KCu₇W₈O₃₂ (C2); ML-r2SCAN+U; vib. free energy (50 K): 69.5 meV atom⁻¹
KSmSi₆Se₁₁ (Ibam); ML-r2SCAN+rVV10; vib. free energy (50 K): 35.3 meV atom⁻¹